Machine-learning estimates, not calculations

{"compound": "Mo (100) [Im-3m]/LaCu2 (10-11) [P6/mmm] junction", "method": "ML-r2SCAN+rVV10", "work of separation [J/m²]": 3.1}
{"compound": "ZrGe2 (010) [Cmcm]/ThIr5 (10-10) [P6/mmm] junction", "method": "ML-r2SCAN+rVV10", "work of separation [J/m²]": 3.7}
{"compound": "La2Sn2O7 (100) [Fd-3m]/LiBr (100) [Fm-3m] junction", "method": "ML-r2SCAN+rVV10", "work of separation [J/m²]": 0.6}
{"compound": "Ti3AlC (111) [Pm-3m]/PtTe (0001) [R-3m] junction", "method": "ML-r2SCAN+rVV10", "work of separation [J/m²]": 2.1}
{"compound": "LaTe (100) [Fm-3m]/AlP (110) [F-43m] junction", "method": "ML-r2SCAN+rVV10", "remark": "this method failed a lab check: work of separation", "work of separation [J/m²]": 0.8}
{"compound": "I41md TaAs(001) on I-43d Cu15Si4(100)", "method": "ML-r2SCAN+rVV10", "work of separation [J/m²]": 4.2}
{"compound": "Na (110) deposited on TiO2 (001) (anatase type)", "method": "ML-r2SCAN+rVV10", "remark": "this method failed a lab check: a work of adhesion's change between two substrates", "work of separation [J/m²]": 1.3}
{"compound": "Cu (111) deposited on W5Si3-structured W5Si3 (101)", "method": "ML-r2SCAN+rVV10", "remark": "this method has passed no lab check, and failed one on pairs that react", "work of separation [J/m²]": 3.6}
{"compound": "HfB2 (11-20) [P6/mmm]/Ni5Ge3 (110) [C2] junction", "method": "ML-r2SCAN+rVV10", "work of separation [J/m²]": 4.1}
{"compound": "Ta4AlC3 (0001) [P6_3/mmc]/CaSnO3 (100) [Pnma] junction", "method": "ML-r2SCAN+rVV10", "remark": "this method failed a lab check: work of separation", "work of separation [J/m²]": 3.4}
{"compound": "BaNb4O6 (001) [P4/mmm]/Ba2CaWO6 (001) [I4/m] junction", "method": "ML-r2SCAN+rVV10", "remark": "this method failed a lab check: work of separation", "work of separation [J/m²]": 2.7}
{"compound": "CuAl2 (101) [I4/mcm]/TiSi2 (111) [Fddd] junction", "method": "ML-r2SCAN+rVV10", "work of separation [J/m²]": 2.6}
{"compound": "Nb3B2 (100) [P4/mbm]/DyNiSb (110) [F-43m] junction", "method": "ML-r2SCAN+rVV10", "remark": "this method failed a lab check: work of separation", "work of separation [J/m²]": 3.1}
{"compound": "FeSi (100) [P2_13]/ZnCl2 (010) [Pna2_1] junction", "method": "ML-r2SCAN+rVV10", "work of separation [J/m²]": 1.3}
{"compound": "I4/mmm VNi3(112) on Fdd2 PtF4(100)", "method": "ML-r2SCAN+rVV10", "remark": "this method failed a lab check: work of separation", "work of separation [J/m²]": 2.9}
{"compound": "Mo (110) [Im-3m]/CuAlSe2 (110) [I-42d] junction", "method": "ML-r2SCAN+rVV10", "remark": "this method failed a lab check: work of separation", "work of separation [J/m²]": 2.3}